Pd2As on F-terminated diamond(110) was studied in ML-r²SCAN with HSE06 band edges (remark: this method failed a lab check), where its Ec − EF at the interface equals 1.01 eV.
a TiSi₂(010) [Cmcm]/Ti(101̄0) stack was studied in ML-r²SCAN+rVV10 (remark: this method failed a lab check), where its W_sep equals 4.93 J m⁻².
Within ML-r²SCAN+rVV10, K₆Si₁₃Ge₄As₈ (001) (space group Immm) is found to have a valence band maximum below the vacuum level of 2.51 eV.
NbNi₆Ge (space group P4/mmm) was studied in ML-r2SCAN, where its free-carrier plasma frequency equals 2.66 eV.